Estimates, from a fitted model

ML-estimated bandgap [eV]:
AlInSb2 = 1.09
RbLa2Ag3Te5 = 1.37
Li0.62Na0.38AsSe2 = 1.48
Sr0.15Ba1.85V4Cd3O15 = 2.89
Cs10K9Co3Ge2P12 = 0.92
KHO2 = 3.78
La₀.₉₆Fe₀.₃Cr₀.₇O₃ = 2.02
BaPbSe₃ = 1.10
Tl₁.₇₃Ag₀.₂₇ZnSnS₄ = 2.04
Li₂Mn₂FeO₆ = 1.48
Rb₂Ce₂Zr₃O₁₀ = 3.01
CaZrO0.6S2.4 = 2.45
Rb₂Zn₃Te₄ = 2.59
Lu4Au2O9 = 2.44
Na₂SnAsGe₀.₀₂O₅.₉₈ = 3.92
La4Co(SbS5)2 = 1.14
KIn(GeSe₃)₂ = 2.19
Mg₄PdO₆ = 2.42
LiSmSiO₄ = 6.80
CuGa0.45In0.55Se2 = 1.26
Br₆PbTl₄ (#55) = 2.77
Br₆Rb₂Zr (#225) = 3.41
Zn₁.₉Cd₁.₁P₂ = 1.06
NaYbTe₂ = 1.47
Ga₁.₉₃Cu₀.₀₇S₂.₉ = 2.73
EuP₀.₈₅As₀.₁₅O₄ = 3.25
Sr(GaH₄)₂ = 5.41
MgCr₁.₈Rh₀.₂O₄ = 2.71
RbCr₅Te₈ = 0.26
GaV(SeO4)2 (P21/c) = 2.78
Yb₂P₃H₅O₁₀ = 3.50
Cs₂LiAgF₆ = 2.09